Machine-learning estimates, not calculations

crystal & theory & remark & work of separation per unit area [J/m²] \\
\hline
bcc Nb(100) on a rhombohedral CaCN$_2$(11-20) substrate & ML-predicted r2SCAN+rVV10 & this method failed a lab check: work of separation & 1.48 \\
rhombohedral GeSb$_2$Te$_4$(0001) on a tetragonal Ba$_2$PbO$_4$(001) substrate & ML-predicted r2SCAN+rVV10 & - & 0.41 \\
trigonal CaMg$_2$As$_2$(0001) on an orthorhombic Sc$_2$S$_3$(001) substrate & ML-predicted r2SCAN+rVV10 & - & 0.76 \\
B20 PdGa(100) on a tetragonal Mn$_3$Ga(001) substrate & ML-predicted r2SCAN+rVV10 & - & 2.81 \\
orthorhombic Mo$_2$C(101) on a cubic Ir(110) substrate & ML-predicted r2SCAN+rVV10 & - & 4.9 \\
cubic C(100) on a spinel MgIn$_2$S$_4$(100) substrate & ML-predicted r2SCAN+rVV10 & - & 3.04 \\
orthorhombic PtSi(101) on an AlB2-type ThNi$_2$(10-10) substrate & ML-predicted r2SCAN+rVV10 & - & 4.41 \\
cubic ScPt(111) on a hexagonal Ru(10-11) substrate & ML-predicted r2SCAN+rVV10 & - & 3.79 \\